Estimates from a network trained on simulations for possibly hypothetical materials (not first-principles results):

orthorhombic Na$_4$O$_6$RaW (Fdd2, #43), (010) surface by ML-r²SCAN+rVV10 => E$_{vac}$ − E$_{VBM}$ 3.70 eV
C20H20N2O6 (P-1), (110) surface by ML-r2SCAN => E$_{vac}$ − E$_{VBM}$ 5.62 eV